Surrogate-model predictions

t-HfO$_{2}$(001)/Pr$_{2}$O$_{2}$Se(0001) / estimated r2SCAN+rVV10 / work of separation per unit area 1.5 J/m²
P-421c Pd4Se(100) on Fm-3m Ni(111) / estimated r2SCAN+rVV10 / work of separation per unit area 3.4 J/m²